Estimated by a model fitted to DFT

compound & space group & system & method & migration barrier [eV] \\
\hline
α-quartz germanium(IV) oxide & - & N interstitial migration, q = +1 & estimated HSE06 hybrid DFT & 1.57 \\
ZnO & P63mc & Mn migration by the interstitial mechanism, wurtzite, charge +3 & estimated r2SCAN meta-GGA & 0.86 \\
α-quartz silicon(IV) oxide & - & diffusion of the F$_{O}$-V$_{O}$ complex, q = +3 & estimated HSE06 hybrid DFT & 3.48 \\
TiO2 & P42/mnm & Zr migration by the interstitial mechanism, rutile, charge +2 & ML-r2SCAN meta-GGA & 1.71 \\
polar orthorhombic hafnium(IV) oxide & - & Ru interstitial migration, q = +4 & ML-r2SCAN meta-GGA & 3.09 \\
zinc blende ZnSe & - & La interstitial migration, q = +3 & estimated r2SCAN meta-GGA & 1.33 \\
ZnS & F-43m & Al migration by the interstitial mechanism, zinc-blende, charge +1 & ML-estimated r2SCAN meta-GGA & 1.1 \\
Y3Al5O12 & Ia-3d & C migration by the interstitial mechanism, garnet, charge +4 & ML-predicted HSE06 hybrid DFT & 1.44 \\
zircon-type hafnium(IV) silicate & - & Sb interstitial migration, q = +5 & surrogate HSE06 hybrid DFT & 1.98 \\
diamond-cubic carbon & - & Ag interstitial migration, q = 0 & estimated r2SCAN meta-GGA & 1.76 \\
rock salt zirconium(III) nitride & - & diffusion of the Mg$_{Zr}$-V$_{Zr}$ complex & surrogate r2SCAN meta-GGA & 3.76 \\
MgO & Fm-3m & Na migration by the vacancy mechanism, rock-salt, on Mg's site, paired with a vacancy of Mg, charge -3 & surrogate r2SCAN meta-GGA & 2.05 \\
zinc blende ZnTe & - & La interstitial migration, q = +3 & estimated HSE06 hybrid DFT & 1.37 \\
monoclinic zirconium(IV) oxide & - & W interstitial migration, q = +3 & ML-r2SCAN meta-GGA & 2.73 \\
BAs & F-43m & vanadium migration by the interstitial mechanism, zinc-blende, charge +2 & surrogate r2SCAN meta-GGA & 2.05 \\
fluorite-type nickel disilicide & - & diffusion of the Pt$_{Si}$-V$_{Si}$ complex & surrogate r2SCAN meta-GGA & 2.04 \\
zircon-type ZrSiO$_4$ & - & Pd interstitial migration, q = 0 & surrogate r2SCAN meta-GGA & 0.12 \\
fcc iridium & - & diffusion of the S$_{Ir}$-V$_{Ir}$ complex & ML-estimated r2SCAN meta-GGA & 1.7 \\
Sc2O3 & Ia-3 & Mo migration by the interstitial mechanism, bixbyite, charge 0 & surrogate r2SCAN meta-GGA & 1.86 \\
tetragonal strontium titanium trioxide & - & Se interstitial migration, q = 0 & estimated r2SCAN meta-GGA & 1.16 \\
zinc blende gallium monophosphide & - & I interstitial migration, q = -1 & ML-r2SCAN meta-GGA & 0.98 \\
rock salt titanium(IV) carbide & - & diffusion of the Sc$_{C}$-V$_{C}$ complex & surrogate r2SCAN meta-GGA & 4.96 \\
fluorite-type calcium difluoride & - & Br interstitial migration, q = -1 & estimated HSE06 hybrid DFT & 0.72 \\
rock-salt TaC & - & vacancy-assisted diffusion of substitutional manganese on carbon sites & surrogate r2SCAN meta-GGA & 4.24 \\